Formula, Symmetry, System, Method, Remark, Result
amorphous Fe32Se38Si30, -, -, ML-r²SCAN+rVV10, a learned potential made the glass, elastic modulus (E) 56 GPa
Mg2GeSiP4, I-4, "Mg vacancy, in the growth that favours it most", ML-r²SCAN with HSE06 band edges, further charges may be stable, E_form (E_F at midgap) 2.3 eV
(1 0 0)-oriented CaCuNiO4 surface, "Pnma, #62", -, ML-DFT-r2SCAN, -, γ_surf 1.2 J m⁻²
IrZr/amorphous Al2O3 stack, -, -, ML-DFT-r2SCAN, a learned potential made the glass; this method failed a lab check, WF_eff 3.7 eV
CdN2Si, "Pna2_1, #33", Zn(Si), "an ML model of the study of a defect (r²SCAN, against HSE06's band edges)", further charges may be stable, defect formation energy at mid-gap under the most favorable growth conditions 3.9 eV
amorphous Si51Ta49 oxide, -, -, ML-r²SCAN+rVV10, a learned potential made the glass, density (d) 4.9 g/cc
(10-14)-oriented Li3S2 surface, "R32, #155", -, ML-RPBE, -, RPBE adsorption energy of OH 0.7 eV
(1 1 2)-oriented CaGa3Y4 surface, "I4/mcm, #140", -, an ML model of the study of adsorption in HSE06+D4 (starting from r²SCAN's structures), -, H adsorption energy (HSE06+D4) -1.3 eV